Throughout this document, values are a machine-learned model's estimates of what the named functional would produce, not calculations or measurements. Some random noise has been added.

In this work, the E_bind (neutral defects, positive = bound) for Au on Cu's site next to Hf on Cu's site in Cu2O (Pn-3m) at the surrogate HSE06 hybrid DFT level is about 1.0 eV.
For O on C's site next to interstitial Au in 4H-SiC (P63mc), the surrogate HSE06 hybrid DFT binding energy of the complex (neutral pair from neutral constituents, positive = bound) is 3.51 eV.
This section concerns interstitial Ag next to interstitial Na in alpha-SnO (P4/nmm), whose binding energy of the complex (energy cost of separating the pair) for neutral pair from neutral constituents in surrogate HSE06 hybrid DFT is 0.5 eV.
Within the surrogate HSE06 hybrid DFT approximation, the pairing energy (isolated defects minus complex) for neutral defects for Re on Si's site next to Ti on Si's site in 3C-SiC (F-43m) takes the value about 0.62 eV.
In the surrogate HSE06 hybrid DFT description of S replacing O paired with Au at an interstitial site in cassiterite (tin dioxide), the binding energy (positive if they attract) (between neutral defects) is 0.69 eV.
The predicted binding energy (energy released when two neutral defects form a neutral pair) for the phosphorus-on-S substitution adjacent to one molybdenum atom in place of a host W atom in 1L-WS2, using surrogate HSE06 hybrid DFT, is about 1.3 eV.
Surrogate HSE06 hybrid DFT predicts the binding energy (neutral pair from neutral constituents, positive = bound) for the La vacancy complexed with substitutional Mo on the Al site (VLa–MoAl) in rhombohedral LaAlO3 (R-3c, #167) to be 2.22 eV.
Based on surrogate HSE06 hybrid DFT, the E_bind (neutral pair from neutral constituents, positive if bound) for a pair made of a substitutional cobalt impurity at the zirconium site and carbon in an interstitial position (Co(Zr)–C(i)) in hafnium zirconate (No. 7, atomically ordered alloy) is estimated at 3.8 eV.
Note that the surrogate HSE06 hybrid DFT Eb (energy released on pairing) for neutral pair from neutral constituents for the complex formed by a P-on-O substitution and a Bi-on-Ga substitution in beta-Ga₂O₃ (C2/m) is 2.2 eV.
Turning to a vacancy of Zn next to interstitial Pd in ZnTe (F-43m), the surrogate HSE06 hybrid DFT binding energy Eb (> 0 is attractive) for neutral defects amounts to 2.90 eV.
With the surrogate HSE06 hybrid DFT functional, the binding energy (positive if they attract) (between neutral defects) for vanadium on Zn's site next to interstitial Cr in wurtzite ZnO (P63mc) works out to 1.8 eV.
Using surrogate HSE06 hybrid DFT, we find that the binding energy for neutral pair from neutral constituents (> 0 is attractive) for the Nb_B–F_N pair in hexagonal boron nitride is 5.10 eV.
System: interstitial Na next to interstitial Pt in theta-Al2O3 (C2/m); functional: surrogate HSE06 hybrid DFT; Eb (positive means attraction) for neutral defects: about 1.57 eV.
Estimated binding energy E_b (neutral pair from neutral constituents, > 0 is attractive) for Bi on O's site next to C on O's site in rutile SnO2 (P42/mnm) (surrogate HSE06 hybrid DFT): about 2.04 eV.
